Ni2Mg5La [P2/m, no. 10] / ML-r2SCAN / colour CIELAB (L*): 83.9
IrLa3S2 [I4/mmm, no. 139] / ML-r2SCAN+rVV10 / interband ε2 (3 eV): 7.8